Estimated by a model fitted to DFT

According to ML-predicted HSE06, C migration by the interstitial mechanism in GaP (F-43m) (zinc-blende, charge -2) has a migration barrier of 1.19 eV.
According to estimated r2SCAN, the +2 state of the Ti interstitial in SiC (3C) has a kinetic barrier to long-range diffusion of 2.47 eV.
According to surrogate HSE06, interstitial As diffusion in C (Fd-3m) (diamond-cubic, charge +1) has an energy barrier for diffusion (excluding formation) of 4.1 eV.
According to ML-HSE06, Sc_int with charge +1 in ZrO2 (P21/c) (monoclinic) has a migration enthalpy of 2.28 eV.
At the ML-r2SCAN level, the Sn interstitial, q = +2 in AlAs (F-43m) (zinc-blende) shows an activation energy for migration of 1.41 eV.
At the estimated r2SCAN level, the -2 state of interstitial Se atoms in Si3N4 (P63/m) (β-phase) shows a migration barrier of 0.22 eV.
At the surrogate r2SCAN level, diffusing W interstitials with charge +2 in Y3Al5O12 (garnet) shows a migration barrier of 1.44 eV.
At the ML-predicted r2SCAN level, vacancy-mediated S diffusion in TiN (Fm-3m) (rock-salt, on Ti's site, paired with a vacancy of Ti) shows an activation energy for migration of 3.81 eV.
According to surrogate HSE06, Mn atom at an interstitial site [+1] in quartz-type GeO2 has a migration barrier of 0.35 eV.
According to ML-r2SCAN, O migration by the vacancy mechanism in Cu (Fm-3m) (fcc, on Cu's site, paired with a vacancy of Cu) has an energy barrier for diffusion (excluding formation) of 0.64 eV.
According to ML-predicted r2SCAN, interstitial Br, q = -1 in α-quartz SiO2 has an activation energy for migration of 0.24 eV.
At the estimated r2SCAN level, the +2 state of interstitial Hf in Sc2O3 (Ia-3) (bixbyite) shows an energy barrier for diffusion (excluding formation) of 2.28 eV.
According to ML-estimated r2SCAN, the +1 state of the Ta interstitial in zinc-blende GaAs has a diffusion barrier of 1.5 eV.
At the surrogate r2SCAN level, Br on interstitial sites, q = +3 in LaAlO3 (R-3c) (rhombohedral) shows a kinetic barrier to long-range diffusion of 2.2 eV.
At the estimated r2SCAN level, diffusion of interstitial vanadium in tungsten disulfide (P63/mmc) (bulk 2H, q = +3) shows a migration barrier of 1.22 eV.
According to ML-estimated HSE06, W on interstitial sites in the +3 charge state in In2O3 (Ia-3) (bixbyite) has a hopping barrier for long-range diffusion of 1.77 eV.
At the surrogate HSE06 level, interstitially diffusing Sb with charge +3 in anatase TiO2 shows a migration barrier of 1.35 eV.
According to surrogate HSE06, the +1 state of the interstitial N atom in HfO2 (P21/c) (monoclinic) has a migration barrier of 2.54 eV.
According to ML-r2SCAN, interstitial Ta atoms carrying total charge +2 in MoS2 (P63/mmc) (bulk 2H) has a long-range migration barrier of 1.51 eV.
At the estimated r2SCAN level, S migration by the interstitial mechanism in SnO2 (P42/mnm) (rutile, charge +4) shows a migration enthalpy of 1.49 eV.
According to ML-predicted r2SCAN, migration of interstitial Ru in Al2O3 (C2/m) (θ-phase, charge +2) has a migration barrier of 1.38 eV.
According to surrogate HSE06, Ta migration by the vacancy mechanism in Ge (Fd-3m) (diamond-cubic, on Ge's site, paired with a vacancy of Ge, charge +1) has a migration barrier of 1.73 eV.
At the surrogate r2SCAN level, interstitial Zr atoms in the +2 charge state in SnO (tetragonal) shows an activation energy for migration of 0.91 eV.
At the surrogate r2SCAN level, Y on the Mo site paired with a Mo vacancy in bcc Mo shows a diffusion barrier of 1.66 eV.
According to ML-estimated r2SCAN, Sb hopping via vacancies in Ga2O3 (C2/m) (β-phase, on Ga's site, paired with a vacancy of Ga, charge -1) has a migration enthalpy of 2.94 eV.
At the ML-estimated r2SCAN level, Mo interstitial carrying total charge +1 in ZnS (zinc-blende) shows a migration barrier of 0.94 eV.
At the estimated r2SCAN level, mobile interstitial C in charge state 0 in YOF (R-3m) (rhombohedral) shows a migration energy of 1.6 eV.
At the surrogate HSE06 level, Co in interstitial configuration in charge state +3 in CdTe (zinc-blende) shows a rate-limiting migration barrier of 0.78 eV.
According to ML-predicted HSE06, the interstitial Sb atom in the 0 charge state in Si (diamond-cubic) has a migration barrier of 0.75 eV.
According to ML-HSE06, interstitial Sn diffusion in GaSb (F-43m) (zinc-blende, charge +2) has a migration barrier of 1.21 eV.
At the surrogate HSE06 level, Fe atom at an interstitial site in charge state +3 in ZnO (wurtzite) shows a rate-limiting migration barrier of 0.91 eV.
According to ML-estimated HSE06, W_int(+3) in zinc-blende ZnTe has a rate-limiting migration barrier of 1.52 eV.